# Values estimated by a neural network for materials that may not exist

When Y2Zn2V15 (R-3m) is calculated with ML-r²SCAN, the formation energy is 0.07 eV per atom.